Values estimated by a neural network for real and hypothetical materials

melt-quenched amorphous GeSiTe (atomic ratio Ge:Si:Te = 33:5:62) by ML-HSE06 hybrid DFT (remark: a learned potential made the glass) => estimated gap without tail states 1.3 eV
Hf<sub>5</sub>V<sub>4</sub>Ga<sub>2</sub>Ir<sub>4</sub>Rh (space group No. 123) by ML-r2SCAN meta-GGA => estimated band gap 0.0 eV